Surrogate-model predictions

- gallium(III) arsenide, K(Ga)–As(Ga) center: ML-estimated HSE06 hybrid DFT (remark: shallow levels aren't counted) trap depth Ec − Et (0/−) 0.34 eV
- diamond cubic Si in Fd-3m, Ca on Si's site next to interstitial Co: ML-estimated HSE06 hybrid DFT (remark: shallow levels aren't counted) trap depth Ec − Et (0/−) 0.51 eV
- BN in F-43m, Ga on B's site next to Ge on B's site: ML-estimated HSE06 hybrid DFT (remark: shallow levels aren't counted) trap depth Ec − Et (+/0) 0.8 eV
- tetragonal SrTiO3 in I4/mcm, Cd on Ti's site next to Sn on Ti's site: estimated HSE06 hybrid DFT (remark: shallow levels aren't counted) trap depth Ec − Et (+/0) 2.94 eV
- zinc-blende Si0.5Ge0.5, O(i)–Mn(i) center, an ordered alloy: ML-HSE06 hybrid DFT (remark: shallow levels aren't counted) trap depth Ec − Et (2+/+) 0.99 eV
- ordered Hf0.5Zr0.5O2 in Pc, no. 7, W(Hf)–Fe(Zr) center, an ordered alloy: surrogate HSE06 hybrid DFT (remark: shallow levels aren't counted) trap depth Ec − Et (3+/2+) 5.08 eV
- monoclinic hafnia, Co(i)–F(O) center: estimated HSE06 hybrid DFT (remark: shallow levels aren't counted) trap depth Ec − Et (+/0) 0.99 eV
- β-silicon nitride, Mg(Si)–C(N) center: ML-predicted HSE06 hybrid DFT (remark: shallow levels aren't counted) trap depth Ec − Et (+/0) 4.55 eV
- α-quartz silicon dioxide in P3221, no. 154, Se(O)–Mg(Si) center: ML-predicted HSE06 hybrid DFT (remark: shallow levels aren't counted) trap depth Ec − Et (3+/2+) 6.82 eV
- bixbyite indium(III) oxide, Cr(i)–Mo(In) center: ML-HSE06 hybrid DFT (remark: shallow levels aren't counted) trap depth Ec − Et (5+/4+) 1.61 eV
- α-quartz GeO2 in P3121, Cl on O's site next to Hf on Ge's site: ML-predicted HSE06 hybrid DFT (remark: shallow levels aren't counted) trap depth Ec − Et (2+/+) 5.38 eV
- wurtzite AlN in P63mc, In on Al's site next to Zr on Al's site: ML-HSE06 hybrid DFT (remark: shallow levels aren't counted) trap depth Ec − Et (0/−) 0.55 eV
- hafnium orthosilicate in I41/amd, no. 141, Sc(Si)–S(O) center: ML-HSE06 hybrid DFT (remark: shallow levels aren't counted) trap depth Ec − Et (−/2−) 0.03 eV
- fluorite calcium fluoride, Co(i)–Mg(Ca) center: ML-HSE06 hybrid DFT (remark: shallow levels aren't counted) trap depth Ec − Et (2+/+) 5.55 eV
- IGZO in P2/m, no. 10, S(O)–Li(Zn) center, an ordered alloy: estimated HSE06 hybrid DFT (remark: shallow levels aren't counted) trap depth Ec − Et (4+/3+) 2.63 eV
- monoclinic zirconium dioxide in P21/c, no. 14, Co(i)–Si(Zr) center: ML-estimated HSE06 hybrid DFT (remark: shallow levels aren't counted) trap depth Ec − Et (−/2−) 0.25 eV